Learned estimates of DFT results for materials that may not exist (not first-principles results).

[ML-r2SCAN meta-GGA] monoclinic VGaZn2O6 in P21/c, monoclinic: bulk modulus = 201 GPa